compound; symmetry; case; method; remark; result
CaB2TeO6; P-1; Te on B's site; ML-r2SCAN with HSE06 band edges; further charges may be stable; transition level ε(0/+1) measured from the VBM 2.45 eV
Nb3TaK4O8Cl8; P2/c, No. 13; -; ML-r2SCANh; -; ε_s 17.0
InAs/Al0.1875In0.8125As heterojunction, strained to InP (110); -; -; ML-HSE06 with spin–orbit coupling; this method failed a lab check; valence-band offset (InAs minus In0.8125Al0.1875As) 0.17 eV
AuLiS; Fddd, No. 70; -; ML-DFT-r2SCAN; -; ε_s 10.5